Estimates, from a fitted model

Columns: ML-estimated hardness [GPa]; ML-estimated elastic modulus [GPa]; ML-estimated average volume per atom [Å³]
ZrTaV: 4.0, 87, 18.6
La0.96Fe0.9Pt0.1O3: 7.7, 187, 12.1
Na6CaS4O16: 2.0, 51, 13.0
NiAsIr (P4/nmm): 2.9, 172, 13.2
Ti0.82W0.18C: 33, 498, 10.3
hexagonal ScTe2 (P6/mmm, hexagonal): 1.9, 68, 28
Y3As2Rh5Pb: 6.2, 146, 18.2
monoclinic C2F6Zn (P21/c, monoclinic): 1.8, 24.7, 13.3
HfNiC2: 13, 308, 10.6
CaPt: 2.4, 84, 21
AlFeCu2: 3.3, 145, 12.4
Re0.7Ru0.3: 6.4, 478, 14.3
Pt0.39Rh0.61: 1.0, 310, 14.3
VNi: 3.8, 216, 12.1
Nb2Ge: 10, 261, 16.8
Hf0.7Nb0.3B2: 21, 556, 9.6